Every entry in this file is a machine-learned estimate of what the listed functional would return, not a calculated or measured result. Some random noise has been added.

The surrogate HSE06 value of the interstitial trapping energy (energy before capture minus energy after, neutral charge states throughout) for α-germanium containing one Na atom in an interstitial position attached to the vacancy-centred Mg2V cluster is about 1.58 eV.
Within the surrogate HSE06 approximation, the incremental interstitial binding energy for diamond-cubic Ge (Fd-3m) containing an extra Ru atom between lattice sites attached to a vacancy whose nearest neighbours include one S (remark: all defects neutral) takes the value 3.7 eV.
Based on surrogate HSE06, the interstitial detachment energy (cost of moving the added interstitial far from the cluster, all species neutral) for the Nb_i defect trapped by a dopant-vacancy complex of composition Mg3V in diamond-cubic Ge is estimated at 2.6 eV.
Next is diamond-cubic germanium (Fd-3m) containing an extra H atom between lattice sites attached to the vacancy-centred Be4V cluster, where surrogate HSE06 puts the neutral-interstitial binding energy at about 2.10 eV.
Going by surrogate HSE06, the binding energy (neutral defects, positive means attraction) for the (Be_Ge–Sr_Ge) defect complex in germanium (Ge) should be 1.3 eV.
For a defect pair of Cr in an interstitial position and As at the Ge position in zincblende Si₀.₅Ge₀.₅ (alloy in an ordered configuration), surrogate HSE06 gives the complex binding energy (positive = bound) for neutral pair from neutral constituents as 0.20 eV.
We report the surrogate HSE06 binding energy of the complex for neutral pair from neutral constituents (energy released on pairing) for an indium–boron defect pair (In_Ge–B_i) in zinc-blende SiGe (alloy in an ordered configuration) as about 1.76 eV.
At the surrogate HSE06 level, the neutral-interstitial binding energy for a vacancy with two Sn on neighbouring lattice sites in diamond-cubic Ge (Fd-3m) with an interstitial O atom attached is about 1.61 eV.
With exchange and correlation described by surrogate HSE06, the total neutral-cluster binding energy for a vacancy whose nearest neighbours include two Mg and two Te in Si is 9.08 eV.
[surrogate HSE06] The pair binding energy (neutral pair from neutral constituents, isolated defects minus complex) for selenium at the germanium position neighboring chromium at the germanium position in zincblende Si0.5Ge0.5 (alloy in an ordered configuration) is about 1.7 eV.
Q: What is the surrogate HSE06 cumulative binding energy for the InTe2V cluster in Si (remark: all defects neutral)? A: 7.3 eV.
For the stepwise interstitial binding energy for interstitial Fe trapped by a vacancy whose nearest neighbours include two In in Si (remark: all defects neutral), the surrogate HSE06 value is 2.57 eV.
The surrogate HSE06 number for the binding energy (positive if they attract) (between neutral defects) of silver on a lattice site paired with tungsten on a lattice site in α-Ge is 0.44 eV.
The incremental interstitial binding energy that surrogate HSE06 assigns to an extra Ru atom between lattice sites trapped by the dopant-decorated vacancy Al4V in Si (silicon) (remark: all defects neutral) is about 2.87 eV.
For Se replacing Si adjacent to Zn replacing Ge in zincblende GeSi (F$\bar{4}$3m, compositionally ordered alloy), the surrogate HSE06 binding energy (positive if they attract) (between neutral defects) is about 2.6 eV.
For the binding energy for neutral pair from neutral constituents (> 0 is attractive) of a gold–carbon defect pair (Auᵢ–Cᵢ) in Ge (germanium), surrogate HSE06 yields 1.5 eV.
Note on the vacancy-dopant cluster Ge3V in Si with an extra Pt atom between lattice sites attached (remark: all defects neutral): incremental interstitial binding energy with surrogate HSE06 is about 4.2 eV.
Here the interstitial detachment energy (cost of moving the added interstitial far from the cluster, all species neutral) for Li at an interstitial site added to a vacancy decorated with three Mg on adjacent substitutional sites in Si-I is given by surrogate HSE06 as about 1.1 eV.
